Surrogate-model predictions

Compound; Functional; Remark; Ideal work of separation [J/m2]
P63/mcm Zr5Al3C(0001) on Fm-3m Ag(111); surrogate r2SCAN+rVV10; -; 2.51
orthorhombic YGe3(001) with a cubic Au(100) overlayer; surrogate r2SCAN+rVV10; -; 2.21
hexagonal Li3P(0001) with a cubic Pt(111) overlayer; surrogate r2SCAN+rVV10; this method failed a lab check: work of separation; 1.9
hexagonal BaNiO3(11-20) with a tetragonal Zr2Si(211) overlayer; surrogate r2SCAN+rVV10; this method failed a lab check: work of separation; 4.37
cubic CaF2(111) with a GaSe(0001) (P6_3/mmc) overlayer; surrogate r2SCAN+rVV10; -; 0.32
rhombohedral RbErS2(10-14) with a cubic ScAl3(110) overlayer; surrogate r2SCAN+rVV10; this method failed a lab check: work of separation; 0.96
orthorhombic Rb2PtS2(011) with a tetragonal MoO2(100) overlayer; surrogate r2SCAN+rVV10; this method failed a lab check: work of separation; 0.58
P63/mmc BaNiO3(10-10) on P42/mnm NiF2(101); surrogate r2SCAN+rVV10; -; 0.69